Estimates, from a fitted model

# ML-estimated total thermal conductivity [W/(m K)]; ML-estimated coefficient of linear thermal expansion [10⁻⁶/K]
ZrTe4Cr2: 1.21 11
Sn0.36Zr0.64Te2 (tin zirconium telluride): 1.47 13
Si2Ba3O7: 1.90 13
ErIrSb (erbium iridium antimonide): 8.4 10
HoPdSb (holmium palladium antimonide): 2.68 12
La3In5PtO14 (lanthanum indium platinum oxide): 1.90 10
Cd2Ge (cadmium germanide): 12.1 18
Rb2Ni2Te3O12: 2.94 13
Ca2.88Fe0.09Mn0.006Cu0.024Al2Si3O12: 6.8 6.5
SrGeSe3 (P63/mmc): 0.84 15
LiNaSi2O5: 2.61 13
LiY0.2Lu0.8F4 (lithium yttrium lutetium fluoride): 3.81 14
Zn0.81Cu0.19O (zinc copper oxide) (P63mc): 10.5 4.9
RbSrAl5O9: 2.60 7.9
CdAg2GeTe4: 0.84 7.1
YbMg2RuO6: 3.72 9